These calculated values have been blurred a little, so none is exact

Calculations on the C_O-F_O complex in monoclinic HfO2 with approximate HSE06 (remark: at or just beyond a band edge in HSE06) yield a transition level for -1/-2 relative to the VBM of 5.75 eV.
With approximate HSE06, we obtain for C in place of one O atom paired with Cl in place of one O atom in α-Al2O3 (remark: C_O–Cl_O(+7) has rearranged away from the named sites; C_O–Cl_O(+7) may not be converged; the host may rearrange around C_O–Cl_O(+7); C_O(+6) may not be converged) a binding energy when E_F lies at the valence band's top of -2.16 eV.